Estimated by a model fitted to DFT

{"compound": "Ru₅Si₃(010) (Pbam) on an Y₃Ge₄(001) (Cmcm) substrate", "method": "ML-estimated r2SCAN+rVV10", "work of separation [J/m²]": 3.22}
{"compound": "Mo₃Ga(111) (Pm3̄n) on a La₂O₃(0001) (P3̄m1) substrate", "method": "ML-estimated r2SCAN+rVV10", "remark": "this method failed a lab check: work of separation", "work of separation [J/m²]": 2.53}
{"compound": "LaAlO₃(0001) (R3̄c) on a LiO(0001) (P6₃/mmc) substrate", "method": "ML-estimated r2SCAN+rVV10", "work of separation [J/m²]": 1.2}
{"compound": "Be(0001) (P6₃/mmc) on a K₂PdCl₆(111) (Fm3̄m) substrate", "method": "ML-estimated r2SCAN+rVV10", "remark": "this method failed a lab check: work of separation", "work of separation [J/m²]": 0.72}
{"compound": "Ni₃B(001) (Pnma) on a ZnO(101̄0) (P6₃mc) substrate", "method": "ML-estimated r2SCAN+rVV10", "remark": "this method failed a lab check: work of separation", "work of separation [J/m²]": 2.85}
{"compound": "TiN(100) (Fm3̄m) on a Xe(110) (Fm3̄m) substrate", "method": "ML-estimated r2SCAN+rVV10", "remark": "this method failed a lab check: work of separation", "work of separation [J/m²]": 0.22}
{"compound": "Ni₂In₃(101̄0) (P3̄m1) on a Ca₂V₂O₇(001) (P1̄) substrate", "method": "ML-estimated r2SCAN+rVV10", "remark": "this method failed a lab check: work of separation", "work of separation [J/m²]": 1}
{"compound": "Pm-3m HoRh(111) on Fm-3m ErAs(100)", "method": "ML-estimated r2SCAN+rVV10", "work of separation [J/m²]": 2.09}
{"compound": "Na₂S₅(001) (Pnma) on a CaO(100) (Fm3̄m) substrate", "method": "ML-estimated r2SCAN+rVV10", "work of separation [J/m²]": 0.37}
{"compound": "Pd(100) (Fm3̄m) on a K₂PdCl₆(100) (Fm3̄m) substrate", "method": "ML-estimated r2SCAN+rVV10", "remark": "this method failed a lab check: work of separation", "work of separation [J/m²]": 0.59}
{"compound": "YGe(001) (Cmcm) on an AgCd₂GaS₄(010) (Pmn2₁) substrate", "method": "ML-estimated r2SCAN+rVV10", "remark": "this method failed a lab check: work of separation", "work of separation [J/m²]": 1.16}
{"compound": "Pm-3m Ti3InN(111) on P-3m1 Nd2O2S(0001)", "method": "ML-estimated r2SCAN+rVV10", "remark": "this method failed a lab check: work of separation", "work of separation [J/m²]": 1.73}
{"compound": "Fe(110) on ScB2(10−11) (aluminium diboride structure)", "method": "ML-estimated r2SCAN+rVV10", "remark": "this method has passed no lab check, and failed one on pairs that react", "work of separation [J/m²]": 4.17}
{"compound": "I4/mmm In(101) on Pm-3m Sr3SnO(100)", "method": "ML-estimated r2SCAN+rVV10", "work of separation [J/m²]": 1.24}
{"compound": "TaO₂(110) (P4₂/mnm) on a HfO₂(100) (Pca2₁) substrate", "method": "ML-estimated r2SCAN+rVV10", "remark": "this method failed a lab check: work of separation", "work of separation [J/m²]": 1.88}
{"compound": "Co₂MnSi(111) (Fm3̄m) on a CuInS₂(101) (I4̄2d) substrate", "method": "ML-estimated r2SCAN+rVV10", "remark": "this method failed a lab check: work of separation", "work of separation [J/m²]": 2.35}